crystal; space group; case; theory; E_mig [eV]
Ra6Cu2NiHg3O12; P4/mmm, tetragonal; O_i migration, ion charge: -2, path: the easiest; ML-HSE06 on a learned potential's paths; 1.12
CuSe; R-3; Se migration by the vacancy mechanism, charge: -2, path: the easiest; ML-HSE06 on a learned potential's paths; 0.79